# A fitted model's guesses for possibly hypothetical materials (not first-principles results)

Calculations on YAuOSe (P4/nmm) with ML-DFT-r2SCAN yield an E_form of -2.08 eV per atom.